# Output of a DFT surrogate (not calculations)

Task: estimate the ML-r2SCAN result for Pt2Al3 (Fdd2).
Answer: reflectance at 633 nm 48.9 %

Task: estimate the ML-r2SCAN+rVV10 shifted to the HSE06 gap result for CsNaZnGe6Se17 (C2).
Answer: static refractive index n(0) 2.45

Q: What does ML-r2SCANh give for LiTaOF4 (Imm2)?
A: The predicted E_g^dir is 6.29 eV.

Task: estimate the ML-r2SCAN+rVV10 result for MgInAlTe2Se2 (C2).
Answer: magnetization M 0.000 μB/atom